According to ML-r2SCAN meta-GGA, amorphous SiO2/HfO2 with an oxide layer of 75% La and 25% Mo (remark: a learned potential made the glass; this method failed a lab check; the HfO2 is largely crystalline) has a threshold shift of -0.52 V.
At the ML-r2SCAN+rVV10 level, glassy Ti-Ta-Si-O (cation ratio Ti:Ta:Si = 75:19:6) (remark: a learned potential made the glass) shows a Young's modulus of 110 GPa.
At the ML-r2SCAN+rVV10 level, tetragonal Y₅IrTe₄ (I4/m) shows a predicted band gap of 0.0 eV.
According to ML-r2SCAN+rVV10, the (010) surface plane of orthorhombic ZnBe₂S₃ (Imm2) has a surface energy of 0.8 J/m2.
At the ML-r2SCAN+rVV10 level, orthorhombic K₂PdBr₂Cl₂ (Cmmm) shows a hole mass of 4 m_e.
According to ML-r2SCAN meta-GGA, orthorhombic SrZn₁₅S₁₆ (Pmn2₁) has a bulk modulus of 73 GPa.
According to ML-r2SCAN meta-GGA, trigonal Sr₃MgNb₂O₉ (P3̄m1) has an electronic permittivity of 4.3.
According to ML-r2SCAN+rVV10 with HSE06 band edges, Fm-3m Au(100) on I4/mmm Sr3Sc2Se6(001) (remark: this method failed a lab check) has an electron barrier of 0.4 eV.
At the ML-r2SCAN+rVV10 with HSE06 band edges level, monolayer WSe2 on Re(10-10) (remark: this method failed a lab check) shows an electron barrier of 0.7 eV.
At the ML-r2SCAN with HSE06 band edges level, Rh2Sn on c-BN(001) (remark: this method failed a lab check) shows an electron barrier of 3.7 eV.
At the ML-r2SCAN meta-GGA level, orthorhombic Y₂TiO₅ (Pnma) shows a static dielectric constant of 15.
At the ML-r2SCAN+rVV10 level, Fd-3m ZrW2(111) on Pm-3m YbIn(110) (remark: this method failed a lab check) shows a work of separation of 3.6 J/m².
At the ML-r2SCAN+rVV10 level, Fm3̄m Co₂FeAl (111) on a Cmcm NbB (001) substrate (remark: this method failed a lab check) shows a work of separation of 5.3 J/m².
According to ML-r2SCAN meta-GGA, orthorhombic TaMo₃ (Cmcm) has a formation energy of -0.1 eV/atom.
According to ML-r2SCAN+rVV10, tetragonal Rb₂ZrI₅Br (I4mm) has a hole mass of 0.9 m_e.
According to ML-r2SCAN meta-GGA, BaIr2In9 (P6/mmm) has a shear modulus of 35 GPa.
At the ML-r2SCAN meta-GGA level, a film of ZrCu₅ on α-Ga₂O₃ (0001) shows an interface energy of -1.8 J/m².
At the ML-r2SCAN+rVV10 level, glassy Si₃₃.₂B₆.₈O₂₇N₃₃ (remark: a learned potential made the glass) shows a density of 2.6 g/cm³.
According to ML-DFT (PBEsol), orthorhombic Sm₂Al₃Ge₄ (Cmce) has a shear modulus of 43 GPa.
According to ML-r2SCAN with HSE06 band edges, a film of Cr₃Ge on GaAs (110) (remark: this method failed a lab check) has an electron barrier of 0.6 eV.
According to ML-r2SCAN meta-GGA, the (101̄) surface plane of monoclinic La₈CuRuRh₂ (P2/m) has a work function of 2.6 eV.
At the ML-r2SCAN+U level, monoclinic Rb₄Pd₂HgO₄ (P2₁/c) shows a predicted band gap of 1.1 eV.
According to ML-r2SCAN+rVV10 with HSE06 band edges, Pnma GdAlO₃ (001) with a Pnma Sb₂Se₃ (100) overlayer, coincidence cell 3 (remark: 4f levels left out) has a valence offset (film less substrate) of 2.0 eV.
At the ML-r2SCAN meta-GGA level, glassy Sn-Al-Ga-O (cation ratio Sn:Al:Ga = 40:32:28) (remark: a learned potential made the glass) shows a static dielectric constant of 12.